Estimated by a model fitted to DFT

formula  case  functional  remark  result
α-BeO  Li_Be–Nb_Be complex  surrogate DFT-HSE06  shallow levels aren't counted  transition level above valence band (0/-1) 7.24 eV
GaN (gallium nitride)  C_N–Te_N complex  ML-DFT-HSE06  -  binding energy (positive if they attract) (between neutral defects) 3.04 eV